Estimated by a model fitted to DFT

surrogate r2SCAN gives vacancy-mediated Au diffusion on the Rh sublattice in rhodium a migration barrier of 1.82 eV. ML-estimated r2SCAN predicts that vacancy-mediated Na diffusion on the C sublattice in silicon carbide (space group P6_3mc) (4H, 1+ charge state) has a migration barrier of 4.99 eV. ML-predicted r2SCAN predicts that vacancy-mediated Cu diffusion on the In sublattice in indium phosphide (5- charge state) has a migration barrier of 1.8 eV. surrogate r2SCAN predicts that vacancy-mediated O diffusion on the Ti sublattice in titanium carbide (space group Fm-3m) (rock-salt) has a migration barrier of 5.64 eV. surrogate HSE06 gives I_{i} migration in yttrium oxyfluoride (space group R-3m) (rhombohedral, 1- charge state) a migration barrier of 1.3 eV. surrogate HSE06 predicts that C_{i} migration in aluminum nitride (neutral charge state) has a migration barrier of 1.78 eV.